Estimates for ideal, clean interfaces

Calculations on SrGa4(112) on CaHBr(001) with ML-r2SCAN+rVV10 (remark: this method failed a lab check: work of separation) yield a work of separation (WoS) of 0.25 J m-2.

With ML-r2SCAN+rVV10, we obtain for TaGe2(10-10) on Cr3C(001) a work of separation (WoS) of 4.79 J m-2.